# Learned estimates of DFT results for possibly hypothetical materials (not calculations)

Task: estimate the ML model of the study of a defect (r2SCAN+rVV10, against HSE06's band edges) result for C vacancy in GeSi13C14 (space group Pmm2) (remark: further charges may be stable).
Answer: defect's formation energy in mid-gap, under the growth that favours it 3.32 eV

Q: What does ML-DFT-r2SCAN give for a (111) slab of tin arsenide (SnAs) (space group C2/m)?
A: The ionization energy is 4.96 eV.

Task: estimate the ML-HSE06 + SOC result for the Hg0.3125Zn0.625Cd0.0625S0.625Se0.375/ZnSe heterojunction grown on GaAs(001) (remark: this method failed a lab check).
Answer: electron barrier from the first layer into the second 0.78 eV

Task: estimate the ML-DFT-r2SCAN result for a (10-14) slab of Sr-Pa-Bi compound SrPaBi2 (space group R-3m).
Answer: ionization energy 3.84 eV

Q: What does ML-r2SCAN+rVV10 give for amorphous Ag25Se43Te32 (remark: a learned potential made the glass)?
A: The formation energy is 0.04 eV/atom.

Task: estimate the ML-r2SCAN with HSE06 band edges result for a tin-site vacancy (V_Sn) in beryllium tin oxide (Be2SnO4) (space group Imma) (Δμ at the growth limit of lowest defect ΔHf) (remark: further charges may be stable).
Answer: formation energy with Fermi level in mid gap 5.87 eV

Q: What does ML-r2SCAN+U give for silver iron aluminum oxide (Ag2FeAlO4) (space group P-3m1) (remark: without LO-TO splitting)?
A: The top optical phonon is 717 cm-1.

Task: estimate the ML-DFT-r2SCAN result for a (0001) slab of zirconium gallium carbide (Zr5Ga3C) (space group P6_3/mcm).
Answer: work function 3.28 eV